# Machine-learning estimates (not first-principles results)

rhombohedral Al2O3(0001) covered by α-MoGe2(101) / ML-r2SCAN+rVV10 with HSE06 band edges (remark: this method failed a lab check) / Schottky barrier height for electrons: 4.75 eV
GaRh4V5 (P4/mmm) / ML-r2SCAN meta-GGA / G-modulus: 95 GPa
interface of BaTiO3 with CaTiO3, pseudomorphic on BaTiO3(001) / an ML model of a dielectric-dependent hybrid+SOC (remark: this method failed a lab check) / conduction-band offset (second layer minus the first layer): 0.31 eV
PdSiS3 (Pmma), (001) surface, from the bulk band edges / ML-r2SCAN meta-GGA / IP: 5.96 eV
tetragonal CsAuCl3(001) covered by fcc Al(100) / ML-r2SCAN+rVV10 with HSE06 band edges (remark: this method failed a lab check) / Schottky barrier height for electrons: 0.12 eV
fluorite ThO2(110)/cubic SrZrO3(100) heterojunction, lattice match 3 / ML-r2SCAN+rVV10 with HSE06 band edges / valence-band offset (film minus the substrate): -0.45 eV
GaAs/Al0.125Ga0.875As on GaP(001) / ML-HSE06+SOC (remark: this method failed a lab check) / valence-band offset (first layer minus the second layer): 0.08 eV
interface of K0.5Ag0.5NbO3 with Ba0.5Sr0.5HfO3, pseudomorphic on Sr0.5Pb0.5HfO3(001) / an ML model of a dielectric-dependent hybrid+SOC (remark: this method failed a lab check) / conduction-band offset (second layer minus the first layer): 2.62 eV
amorphous Fe64La27Si9 oxynitride with 9% N / ML-r2SCAN+rVV10 (remark: a learned potential made the glass) / energy of formation ΔE_f: -2.53 eV atom⁻¹
ZrO2 (Pca21), nitrogen-for-oxygen substitution / an ML model of the study of a defect (r2SCAN, against HSE06's band edges) (remark: further charges may be stable) / defect formation energy at mid-gap under the most favorable growth conditions: 1.59 eV
Co2RhPd2 (I4/mmm), (103) surface / ML-r2SCAN meta-GGA / surface energy γ: 1.92 J/m2
monolayer MoSe2 contacted by Nb(100) / ML-r2SCAN+rVV10 / work per unit area to rigidly separate the interface: 2.24 J/m2
Zr6Al3O2 (C2/m), O migration by the vacancy mechanism, path: the easiest / ML-r2SCAN on a learned potential's paths / migration energy barrier: 2.19 eV
a-Nb0.73Ta0.17W0.1O2.55 / ML-r2SCAN with HSE06's shift (remark: a learned potential made the glass; this method failed a lab check) / predicted Tauc optical gap: 4.10 eV
AlLuO3 (R-3c), temperature: 300 / ML-r2SCAN meta-GGA / average lattice thermal conductivity κ_L at room temperature without isotope scattering (Boltzmann transport equation, r2SCAN): 5.5 W/m-K
Zn2AgMgBa (Imm2) / ML-r2SCAN meta-GGA / ΔE_f: -0.17 eV atom⁻¹
crystalline Pt3Ga gate on a-HfO2 / ML-r2SCAN meta-GGA (remark: a learned potential made the glass) / unrelaxed W_ad: 1.31 J/m2
Co2HfO4 (Pnma), Co migration by the vacancy mechanism, charge: 2, path: the easiest / ML-r2SCAN+U on a learned potential's paths / migration energy barrier: 0.78 eV
a-Al0.59Ta0.41O1.91 / ML-r2SCAN meta-GGA (remark: a learned potential made the glass) / DC dielectric constant: 11.9
Mn2B (211) (I4/mcm) / an ML model of the study of adsorption in HSE06+D4 (starting from r2SCAN's structures) / E_ads of CO (HSE06+D4): -2.16 eV
V3B2 on an InGaAs2(001) substrate / ML-r2SCAN meta-GGA / interface energy E_int: 1.35 J/m2
interface of K0.5Ag0.5NbO3 with AgTa0.5Sb0.5O3, pseudomorphic on K0.5Ag0.5NbO3(001) / an ML model of a dielectric-dependent hybrid+SOC (remark: this method failed a lab check) / valence-band offset (first layer minus the second layer): 0.09 eV
monolayer PtTe2 contacted by Zn(0001) / ML-r2SCAN+rVV10 with HSE06 band edges (remark: this method failed a lab check) / Schottky barrier height for electrons: 0.60 eV
Al7GaTe16O44 (P1) / ML-r2SCAN meta-GGA / predicted band-gap energy: 3.33 eV
K2PaNbN4 (P2/m) / ML-r2SCAN meta-GGA / predicted band-gap energy: 1.30 eV
C10H13N2O7Re (012) (P-1) / ML-r2SCAN+rVV10 / surface energy γ: 0.18 J/m2
Ru2IrFe2Mn5TiY6 (P3m1) / ML-r2SCAN meta-GGA / ΔE_f: -0.23 eV atom⁻¹
amorphous Al40Mg37La15Si8 oxide / an ML model of a learned potential / mass density (ρ): 3.58 g/cm³
Mo2(TeO3)3 (P63/m) / ML-r2SCAN meta-GGA (remark: without LO-TO splitting) / highest optical phonon frequency at Γ: 857 cm-1
C5H11N3S (P21/c) / ML-r2SCAN+rVV10 / m_e*: 4.1 m_0
NbNi3Te2Pd3 (001) (C2/m) / ML-r2SCAN meta-GGA / electron work function: 4.44 eV
GaHfRbK3CsSe6 (P-1) / ML-r2SCAN+rVV10 / B_0: 17.6 GPa